Machine-learning estimates, not calculations

With ML-predicted HSE06, we obtain for a complex of a titanium atom occupying a silicon site and an extra, interstitial copper atom in 4H-SiC a binding energy with the Fermi level at the conduction band's bottom of 0.76 eV.